Estimates, from a fitted model

compound | ML-estimated enthalpy of formation [eV/atom]
Al7O10 is -3.5
monoclinic Te2As2O9 (Cc) is -1.3
cubic Cr2F (Fd-3m) is -1.1
Sn3Sb8Se12S6 is -0.32
Ir0.7Sn0.3O2 is -1.1
Ti3Al0.7Pt0.3 is -0.37
ZrGe is -0.9
HoAl7C6 is -0.40
Cs3InBr6 is -1.7
Mg5N (P6322) is -0.27
La5Au4 is -0.75
orthorhombic SbSeH (Pnma) is -0.03
V6Te11 is -0.42
Sr4Cu2O7 is -2.2
Y15Mn2Pt15 is -1.1
GaIO is -1.5
ErHf is -0.08
Cs3FeF6 is -2.9
Br18I6Pd3Rb8Te is -1.1
AlCoPd is -0.52
Eu2S7Ge2 is -1.2
Mg3SrY is -0.11
Be5Bi3 is 0.13
Na2O7Si3 is -2.9
Ag4VAl7 is -0.10
Sm2Br3 is -1.9
Ca2Y2Ni5O10 is -2.4
La2Pt2O7 is -2.2
Co0.92Rh0.08As2.92 is -0.27
hexagonal Lu5I3 (P63/mcm) is -1.0
Cr10As3Pb2O23 is -2.0
MnH2BrO5 (C2/c) is -0.9